Ba3WO5Br2 in Cmcm was studied in ML-DFT-r2SCAN, where its bulk modulus equals 45 GPa.